Rough figures, taken from calculations and perturbed at random

Calculations on the Zr_Sc-Zr_Sc complex in bixbyite Sc2O3 with approximate HSE06 yield a binding energy in the neutral charge state of 1.07 eV.

With approximate HSE06, we obtain for the nearest-neighbour pair of B at a site normally held by Ge and one C atom in place of a host Si atom in zinc-blende SiGe (F-43m) (an ordered alloy) (remark: B_Ge–C_Si(-1) can rearrange into a lower defect; C_Si(0) can rearrange into a lower defect) a complex binding energy with E_F at the valence band's top of -0.49 eV.

Calculations on a single F atom replacing O in the first coordination shell of substitutional Ge on the Si site in α-quartz SiO2 with approximate HSE06 (remark: the host may rearrange around F_O(0)) yield a binding energy (positive if they attract) (between neutral defects) of 1.86 eV.

Calculations on the 1NN complex of the V_O defect with the V_In defect in crystalline InGaZnO4, with Ga and Zn ordered in rows with approximate HSE06 yield a complex binding energy, v_In(-3) + v_O(+2) → v_In–v_O(-1) of 2.87 eV.

With approximate HSE06, we obtain for substitutional Fe on the Ga sublattice paired with a Sn_Ga substitution in wurtzite GaN a binding energy (positive if they attract) (Fermi level at the conduction band's bottom) of 0.36 eV.

With approximate HSE06, we obtain for Zr substituting for Hf as a nearest neighbour of the Al_Hf substitutional defect in polar orthorhombic HfO2 (remark: the host may rearrange around Al_Hf(+1)) a binding energy of the pair in charge state +1 of -0.07 eV.

With approximate HSE06, we obtain for the Ge_Zr-Sc_Zr pair in m-ZrO2 a fixed-charge binding energy (q = -1) of 0.05 eV.

Calculations on Be on Ga's site next to Ti on Ga's site in β-Ga2O3 with approximate HSE06 yield a binding energy (Fermi level at mid-gap) of 0.47 eV.

With approximate HSE06, we obtain for N on the C sublattice in the first coordination shell of substitutional Ti on the Si site in 4H-SiC a binding energy of the +1 complex of 0.01 eV.

With approximate HSE06, we obtain for a complex of a C_Si substitution and P in place of one Si atom in silicon a binding energy (Fermi level at the conduction band's bottom) of 0.11 eV.

Calculations on a vacancy of B next to a vacancy of N in cubic BN with approximate HSE06 (remark: v_N can rearrange into a lower defect) yield a binding energy of the 0 complex of 2.9 eV.

Calculations on the 1NN complex of P occupying one S site with P at a site normally held by S in bulk 2H-MoS2 with approximate HSE06 (remark: P_S–P_S(-1) has its parts in two layers) yield an association energy for P_S(-1) + P_S(-1) + h⁺ → P_S–P_S(-1) of 0.17 eV.

With approximate HSE06, we obtain for the Si_Al substitutional defect directly beside one Y atom in place of a host Al atom in α-Al2O3 (remark: Si_Al–Y_Al(-3) may not be converged; some electrons of Si_Al–Y_Al(-3) may be the host's own; some electrons of Si_Al(-3) may be the host's own) a binding energy (positive if they attract) (Si_Al(-3) + Y_Al(0) → Si_Al–Y_Al(-3)) of 1.55 eV.

With approximate HSE06, we obtain for a complex of a vacant S site and a missing S atom in zinc-blende ZnS a reaction energy gain for v_S(+2) + v_S(+2) → v_S–v_S(+4) of -1.88 eV.

Calculations on gallium replacing a magnesium atom paired with a nitrogen atom occupying an oxygen site in rock-salt MgO with approximate HSE06 (remark: Ga_Mg–N_O(+4) may not be converged; N_O(+4) may not be converged) yield a binding energy with the Fermi level at the valence band's top of -0.79 eV.

Calculations on one Mg atom in place of a host Ti atom paired with substitutional F on the O site at nearest-neighbour distance in anatase (TiO2) with approximate HSE06 (remark: the host may rearrange around F_O–Mg_Ti(+1)) yield an energy lowering upon pairing, F_O(+1) + Mg_Ti(0) → F_O–Mg_Ti(+1) of 0.22 eV.

With approximate HSE06, we obtain for C occupying one N site paired with substitutional Ti on the Si site at nearest-neighbour distance in β-Si3N4 a Fermi-level-dependent binding energy at the valence band's top of -0.01 eV.

With approximate HSE06, we obtain for one Si atom in place of a host Ga atom and Zn at a site normally held by Ga side by side in In0.5Ga0.5As, with In and Ga in alternate (001) planes (the real alloy is mostly random) a neutral binding energy of 1.39 eV.

Calculations on a nearest-neighbor pair of a tungsten atom occupying an indium site and nitrogen in place of one oxygen atom in bixbyite In2O3 (Ia-3) with approximate HSE06 (remark: the host may rearrange around N_O–W_In(+5); N_O–W_In(+5) may not be converged; N_O(+5) may not be converged) yield a binding energy with the Fermi level at the host's own trapped hole's level of -3.88 eV.

With approximate HSE06, we obtain for a single Zr atom replacing Al paired with substitutional O on the N site at nearest-neighbour distance in wurtzite AlN a binding energy (positive if they attract) (O_N(+1) + Zr_Al(-1) → O_N–Zr_Al(0)) of 0.89 eV.

Calculations on a nearest-neighbor pair of substitutional lanthanum on the hafnium sublattice and a F_O substitution in hafnon, HfSiO4 with approximate HSE06 yield a neutral complex dissociation energy of 6.56 eV.

Calculations on a complex of substitutional tin on the zinc sublattice and tin at a zinc site in wurtzite ZnO (P63mc) with approximate HSE06 yield a binding energy (attraction positive) for Sn_Zn(+1) + Sn_Zn(+1) → Sn_Zn–Sn_Zn(+2) of 0.45 eV.

With approximate HSE06, we obtain for In on Ge's site next to interstitial F in germanium a binding energy of the neutral pair of 0.8 eV.

Calculations on Ca at an Y site paired with Zr on the Y site in bixbyite Y2O3 with approximate HSE06 yield a neutral-state association energy of 4.99 eV.

Calculations on O on Se's site next to Re on W's site in bulk 2H-WSe2 with approximate HSE06 (remark: the donor level of Re_W is probably too deep) yield a binding energy associated with O_Se(0) + Re_W(-1) → O_Se–Re_W(-1) of -0.05 eV.

With approximate HSE06, we obtain for the Ga monovacancy with one S atom in place of a host P atom as its nearest neighbour in cubic GaP (remark: v_Ga can rearrange into a lower defect) a binding energy of the -2 complex of 1.69 eV.

Calculations on a nearest-neighbor pair of substitutional Al on the C sublattice and an Al_C substitution in cubic diamond (C) with approximate HSE06 yield a binding energy for E_F pinned at mid-gap of -1.02 eV.

Calculations on a complex of a single Mg atom replacing Hf and a single Mg atom replacing Hf at nearest-neighbour separation in Hf0.5Zr0.5O2 in hafnia's polar orthorhombic form, with Hf and Zr in alternate (001) planes with approximate HSE06 (remark: Mg_Hf–Mg_Hf(-4) can rearrange into a lower defect; Mg_Hf–Mg_Hf(-4) may not be converged) yield a binding energy (positive if they attract) (Mg_Hf(-2) + Mg_Hf(-2) → Mg_Hf–Mg_Hf(-4)) of -0.42 eV.

With approximate HSE06, we obtain for a vacancy left by a missing Ga atom and the Mg_Ga substitutional defect on neighbouring sites in zinc-blende GaAs (remark: Mg_Ga–v_Ga can rearrange into a lower defect; v_Ga can rearrange into a lower defect) a pair binding energy at total charge -3 of -0.6 eV.

Calculations on yttrium substituting for tin beside yttrium on the tin site in romarchite (SnO) with approximate HSE06 yield a Fermi-level-dependent binding energy at the conduction band's bottom of 0.78 eV.